Estimated by a model fitted to DFT

Crystal & Theory & Remark & Work of separation [J/m²] \\
\hline
Sb(01$\bar{1}$5) on top of Mo(100) & ML-predicted r²SCAN+rVV10 & - & 3.24 \\
CaNb$_{2}$O$_{6}$(100) on top of LaTaO$_{4}$(001) & ML-predicted r²SCAN+rVV10 & - & 1.61 \\
Pb(111) on top of BaBiO$_{3}$(111) & ML-predicted r²SCAN+rVV10 & this method failed a lab check: work of separation & 1.18 \\
Fm-3m Au(100) on R-3m NaHF2(01-12) & ML-predicted r²SCAN+rVV10 & this method failed a lab check: work of separation & 0.33 \\
CuInSe$_{2}$(110) on top of Cu$_{2}$O(110) & ML-predicted r²SCAN+rVV10 & - & 1.19 \\
Pb(001) on Sn-ended CaSnO3(010) (orthorhombic perovskite structure) & ML-predicted r²SCAN+rVV10 & this method failed a lab check: a work of adhesion's change between two substrates & 0.83 \\
AlB$_{2}$(10$\bar{1}$1) on top of hexagonal CdS(0001)B & ML-predicted r²SCAN+rVV10 & this method failed a lab check: work of separation & 1.19 \\
Zr$_{3}$Te(100) on top of cubic CsPbBr$_{3}$(100) & ML-predicted r²SCAN+rVV10 & this method failed a lab check: work of separation & 1.53 \\
PtF$_{4}$(100) on top of FeSe$_{2}$(001) & ML-predicted r²SCAN+rVV10 & - & 1.6 \\
P6222 NbSi2(0001) on R-3m Cs2O(0001) & ML-predicted r²SCAN+rVV10 & this method failed a lab check: work of separation & 0.51 \\
Cr$_{3}$C(010) on top of DyCl$_{3}$(010) & ML-predicted r²SCAN+rVV10 & this method failed a lab check: work of separation & 1.25 \\
Sr(111) on TaN-ended TaN(11$\bar{2}$1) (ε-TaN structure) & ML-predicted r²SCAN+rVV10 & this method has passed no lab check, and failed one on pairs that react & 1.96 \\
Os(0001) on top of cubic CdS(110) & ML-predicted r²SCAN+rVV10 & this method failed a lab check: work of separation & 1.93 \\
AlInN$_{2}$(100) [wurtzite (11-20)] on top of rhombohedral LaAlO$_{3}$(10$\bar{1}$4) & ML-predicted r²SCAN+rVV10 & - & 2.29 \\
P4/nmm AgLaOS(001) on I4/mmm KrF2(112) & ML-predicted r²SCAN+rVV10 & - & 1.06 \\
TaC(100) on top of MgF$_{2}$(100) & ML-predicted r²SCAN+rVV10 & this method failed a lab check: work of separation & 0.53 \\
Co$_{2}$MnGe(111) on top of Dy(0001) & ML-predicted r²SCAN+rVV10 & - & 3.72 \\
CuS(0001) on top of NaRhO$_{2}$(0001) & ML-predicted r²SCAN+rVV10 & this method failed a lab check: work of separation & 1.12 \\
RuGa$_{2}$(010) on top of cubic GeTe(111) & ML-predicted r²SCAN+rVV10 & - & 1.54 \\
LaSe(100) on top of BaSnO$_{3}$(110) & ML-predicted r²SCAN+rVV10 & this method failed a lab check: work of separation & 2.51 \\
Rh(100) on top of CaNb$_{2}$O$_{4}$(100) & ML-predicted r²SCAN+rVV10 & this method failed a lab check: work of separation & 2.39 \\
YPt$_{2}$(110) on top of Gd$_{2}$O$_{3}$(110) & ML-predicted r²SCAN+rVV10 & this method failed a lab check: work of separation & 1.74 \\
Fm-3m HoS(100) on Fm-3m KF(100) & ML-predicted r²SCAN+rVV10 & this method failed a lab check: work of separation & 0.81 \\
P63/mmc NiSb(10-11) on P21/c As2S3(010) & ML-predicted r²SCAN+rVV10 & this method failed a lab check: work of separation & 1.03 \\